Surrogate-model predictions for materials that may not exist (not first-principles results):

| formula | symmetry | case | theory | remark | result |
|---|---|---|---|---|---|
| BaCdFeCrO6 | I-4 | - | ML-r2SCAN+U | - | electron effective mass 5.3 m_e |
| orthorhombic GaO5ScSr2 | - | - | ML-DFT-r2SCAN | - | electronic permittivity 3.69 |
| HfFeCo2Si4 | C2 | Fe and Si on each other's sites, charge: 0 | ML-DFT-r2SCAN | - | energy to exchange two nearby atoms 1.86 eV |
| non-crystalline Si29.9La4.7Al1.8O51.5N12.1 | - | - | ML-r2SCAN with HSE06's shift | a learned potential made the glass; this method failed a lab check | predicted Tauc gap 5.61 eV |